Q: What does ML-r²SCAN+rVV10 give for monoclinic MoRb₂O₂S₂ in C2/c (at T = 300 K)?
A: The volumetric heat capacity at constant volume is 1.4 MJ/(m³ K).

Task: estimate the ML-r²SCAN result for Zn$_{2}$GeO$_{3}$ in Cmc2$_{1}$, No. 36 (evaluated at temperature T = 300 K).
Answer: volumetric heat capacity at constant volume 2.5 MJ/(m³ K)

Q: What does ML-r²SCAN give for SnTaAsO$_{6}$ in Pc, No. 7 (evaluated at temperature T = 300 K)?
A: The volumetric heat capacity at constant volume is 2.4 MJ/(m³ K).

Task: estimate the ML-r²SCAN+rVV10 result for NaSrP$_{2}$ in P$\bar{6}$2m, No. 189 (evaluated at temperature T = 300 K).
Answer: volumetric heat capacity at constant volume 1.5 MJ/(m³ K)

Task: estimate the ML-r²SCAN result for TiCo$_{2}$S$_{4}$ in Fd$\bar{3}$m, No. 227 (evaluated at temperature T = 300 K).
Answer: volumetric heat capacity at constant volume 2.2 MJ/(m³ K)

Q: What does ML-r²SCAN give for BiSn$_{3}$TaO$_{9}$ in Pmm2, No. 25 (evaluated at temperature T = 300 K)?
A: The volumetric heat capacity at constant volume is 2.4 MJ/(m³ K).

Task: estimate the ML-r²SCAN result for TaBiO$_{4}$ in P$\bar{1}$, No. 2 (evaluated at temperature T = 300 K).
Answer: volumetric heat capacity at constant volume 2.4 MJ/(m³ K)

Task: estimate the ML-r²SCAN result for SnRhNb in Cm, No. 8 (evaluated at temperature T = 300 K).
Answer: volumetric heat capacity at constant volume 2.0 MJ/(m³ K)

Q: What does ML-r²SCAN give for VInSbO$_{6}$ in P$\bar{3}$m1, No. 164 (evaluated at temperature T = 300 K)?
A: The volumetric heat capacity at constant volume is 2.6 MJ/(m³ K).

Q: What does ML-r²SCAN give for AuY$_{3}$S$_{6}$ in P$\bar{1}$, No. 2 (evaluated at temperature T = 300 K)?
A: The volumetric heat capacity at constant volume is 1.6 MJ/(m³ K).

Q: What does ML-r²SCAN+U give for YScO3 in C2/c (at 300 K)?
A: The volumetric heat capacity at constant volume is 2.4 MJ/(m³ K).

Q: What does ML-r²SCAN give for NaSc3BiAsO8 in I222 (at 300 K)?
A: The volumetric heat capacity at constant volume is 2.5 MJ/(m³ K).